Calculated results with some random noise added

## α-Al2O3 [R-3c], Al vacancy
approximate HSE06 results
remark: the host may rearrange around v_Al(+1); v_Al can rearrange into a lower defect
+1/0 level, VBM-referenced: 1.69 eV

## Hf0.5Zr0.5O2 in hafnia's polar orthorhombic form, with Hf and Zr in alternate (001) planes, complex of a W_Hf substitution and a V_Hf vacancy
approximate HSE06 results
remark: the host may rearrange around W_Hf–v_Hf(+1); W_Hf–v_Hf can rearrange into a lower defect; a level of W_Hf–v_Hf may be missing
location of ε(+1/-2) above the valence band edge: 1.53 eV

## monoclinic HfO2 [P21/c], Sn at a site normally held by Hf as a nearest neighbour of a single Hf vacancy
approximate HSE06 results
remark: the host may rearrange around Sn_Hf–v_Hf(-2); Sn_Hf–v_Hf(-4) may not be converged; Sn_Hf–v_Hf can rearrange into a lower defect
location of ε(-2/-4) above the valence band edge: 1.95 eV

## α-quartz SiO2 [P3221], B on Si's site next to C on O's site
approximate HSE06 results
thermodynamic charge transition level (-1/-2) from the valence band: 6.57 eV